According to ML-r2SCAN+rVV10, glassy Zr0.82Hf0.18O2 (remark: a learned potential made the glass) has a formation energy per atom of -3.68 eV/atom.

At the ML-r2SCAN+rVV10 with HSE06 band edges level, W2C(010)/MgMoN2(0001) (remark: this method failed a lab check) shows a Schottky barrier to the conduction band of 1.45 eV.

At the ML-DFT-r2SCAN level, amorphous Ni3Se97 (remark: a learned potential made the glass) shows a static k value of 8.4.

According to ML-DFT-r2SCAN, crystalline Ti3MoC4/a-HfO2 (remark: a learned potential made the glass; this method failed a lab check) has a metal gate effective work function of 4.34 eV.

According to ML-DFT-r2SCAN, Zr2Ga on Si(001), with segregated As has an interfacial energy γ of -0.19 J/m2.

At the ML-DFT-HSE06 level, Pr3Si6N11 (P4bm, #100) shows an ε_∞ of 4.84.

At the ML-DFT-HSE06 level, Sr3Ti18Nb6Co3N32 (Cmmm, #65) shows a predicted E_g of 0.00 eV.

At the ML-r2SCAN+rVV10 level, Sn15Sb5Au4 (C2/c, #15) shows a plasma energy of 2.79 eV.

According to ML-r2SCAN+rVV10, VO2F·H2O (P21) has a rigidity modulus of 24.7 GPa.

According to ML-RPBE, the Ir6Al7 (11-23) surface (R-3m, #166) has a work function of 4.49 eV.

According to ML-r2SCAN+U+rVV10, the (110) surface of Rb2V3O8 (P4bm) has an ionization potential (IP) of 4.89 eV.

At the ML-r2SCAN+rVV10 level, amorphous Al68Fe32 oxynitride with 71% N (remark: a learned potential made the glass) shows a Young's modulus (Y) of 183 GPa.

At the ML-r2SCAN+rVV10 level, a SrCuAs(10-12)/RbI(100) junction (remark: this method failed a lab check) shows a work per unit area to separate the interface into two free surfaces of 0.48 J/m2.

At the ML-r2SCAN with hybrid band edges level, a-SiO1.71N0.19 in contact with AlGaAs2 (remark: a learned potential made the glass; this method failed a lab check) shows a conduction band offset of Si1O1.71N0.19 with respect to AlGaAs2 of 2.81 eV.

At the ML-r2SCAN with HSE06's shift level, glassy Al0.5B0.24Ca0.19Y0.07O1.405 (remark: a learned potential made the glass; this method failed a lab check) shows a predicted optical band gap (Tauc) of 6.13 eV.

According to ML-DFT-r2SCAN, Ge3(AsO4)2 (P2_1/c, #14) has a static ε_r of 7.4.

According to ML-DFT-r2SCAN, Li9La2Hf4Cu3Si6 (P3m1, #156) has a predicted E_g of 0.00 eV.

At the ML-r2SCAN on a learned potential's paths level, Cu migration by the interstitial mechanism in SrCu2Ge2 (I4/mmm) (path: the easiest) shows an activation energy for migration of 0.27 eV.

At the ML-DFT-r2SCAN level, Ac2Sc6Ge3Pt3O24 (Cm) (temperature: 300) shows an isotropic average of the lattice thermal conductivity tensor at 300 K without isotopic disorder (phonon Boltzmann equation, r2SCAN meta-GGA) of 5.4 W/mK.

At the ML-DFT-r2SCAN level, NaCu7Ga8O16 (C2/m, #12) (at 300 K) shows a phonon thermal conductivity of the isotopically pure crystal of 16.0 W/mK.

According to ML-DFT-r2SCAN, BaCr2Te4 (R-3m, #166) has a bulk resistivity at room temperature of 105 μΩ-cm.

At the ML-DFT-r2SCAN level, NiW3 (P4/mmm, #123) shows a bulk resistivity at room temperature of 13.4 μΩ-cm.

At the ML-r2SCAN+rVV10 with HSE06 band edges level, TmIn3(110)/SrN2O6(100) (remark: this method failed a lab check; 4f levels left out) shows a Schottky barrier to the conduction band of 0.67 eV.

At the ML-DFT-r2SCAN level, Sc2CoNiSn2 (P3m1) shows a formation energy per atom of -0.53 eV/atom.